Rough figures, taken from calculations and perturbed at random

crystal, space group, system, method, remark, result
ordered Hf₀.₅Zr₀.₅O₂, "Pc, no. 7", "Al replacing Hf paired with N replacing O, ordered alloy phase", approximate hybrid DFT (HSE06), -, association energy (isolated defects minus complex) for neutral pair from neutral constituents 1.45 eV
monoclinic HfO2, P21/c, Sn on Hf's site next to interstitial N, approximate hybrid DFT (HSE06), N_i can rearrange into a lower defect, association energy (isolated defects minus complex) for Sn_Hf (q = 0) + Nᵢ (q = +1) ⇌ (Sn_Hf-Nᵢ) (q = +1) 0.14 eV
wurtzite GaN, P63mc, As on N's site next to Li on Ga's site, approximate hybrid DFT (HSE06), As_N–Li_Ga can rearrange into a lower defect, association energy (isolated defects minus complex) for neutral pair from neutral constituents 2.31 eV